Surrogate-model predictions for known or invented materials.

amorphous Si$_{0.62}$Lu$_{0.38}$O$_{1.041}$N$_{0.513}$ | ML-r2SCAN+rVV10 (remark: a learned potential made the glass) | material density 5.33 g/cm3
amorphous Zr$_{37}$Si$_{27}$Ti$_{25}$Ni$_{11}$ | ML-r2SCAN meta-GGA (remark: a learned potential made the glass) | material density 5.65 g/cm3
amorphous Ta48Ti35Hf17 oxide | ML-r2SCAN+rVV10 (remark: a learned potential made the glass) | material density 6.83 g/cm3
amorphous Si45Hf44Al11 oxide | ML-r2SCAN+rVV10 (remark: a learned potential made the glass) | material density 5.35 g/cm3
amorphous Co$_{61}$Si$_{18}$B$_{15}$P$_{6}$ | ML-r2SCAN meta-GGA (remark: a learned potential made the glass) | material density 7.33 g/cm3
amorphous Zn58Hf42 oxide | ML-r2SCAN+rVV10 (remark: a learned potential made the glass) | material density 7.58 g/cm3
amorphous 53MgO–47SiO$_{2}$ (mol%) | ML-r2SCAN+rVV10 (remark: a learned potential made the glass) | material density 2.78 g/cm3
amorphous S$_{8}$Se$_{92}$ | ML-r2SCAN+rVV10 (remark: a learned potential made the glass) | material density 4.02 g/cm3
amorphous Fe71P22Hf7 | ML-r2SCAN meta-GGA (remark: a learned potential made the glass) | material density 7.87 g/cm3
amorphous 52.7Nb$_{2}$O$_{5}$–21.4TiO$_{2}$–15.3WO$_{3}$–10.7SiO$_{2}$ (mol%) | ML-r2SCAN+rVV10 (remark: a learned potential made the glass) | material density 4.11 g/cm3
amorphous Si$_{0.94}$Al$_{0.06}$O$_{1.743}$N$_{0.152}$ | ML-r2SCAN+rVV10 (remark: a learned potential made the glass) | material density 2.32 g/cm3
amorphous 60Al$_{2}$O$_{3}$–40Nb$_{2}$O$_{5}$ (mol%) | ML-r2SCAN+rVV10 (remark: a learned potential made the glass) | material density 3.95 g/cm3
amorphous 47.7ZnO–36SnO$_{2}$–16.3Al$_{2}$O$_{3}$ (mol%) | ML-r2SCAN+rVV10 (remark: a learned potential made the glass) | material density 5.37 g/cm3
amorphous 44.9Al$_{2}$O$_{3}$–26.1HfO$_{2}$–17.4SiO$_{2}$–11.6SrO (mol%) | ML-r2SCAN+rVV10 (remark: a learned potential made the glass) | material density 4.49 g/cm3
amorphous Si94Al6 oxynitride with 30% N | ML-r2SCAN+rVV10 (remark: a learned potential made the glass) | material density 2.56 g/cm3
amorphous Si67Al19Zr14 oxide | ML-r2SCAN+rVV10 (remark: a learned potential made the glass) | material density 2.71 g/cm3